Predictions of a model fitted to DFT for known or invented materials (not calculations):

When crystalline Ir3TiC4/a-ZrO2 is calculated with ML-r²SCAN (remark: a learned potential made the glass), the work of separation W_sep without relaxation is 2.27 J/m².